Estimated by a model fitted to DFT

| formula | theory | work of separation [J/m²] |
|---|---|---|
| Fm-3m Ag(100) on a P6/mmm BaAg<sub>5</sub>(0001) substrate | estimated r2SCAN+rVV10 | 2.04 |
| Pnma SrCaSi(001) on R-3 CaSnO3(0001) | estimated r2SCAN+rVV10 | 1.12 |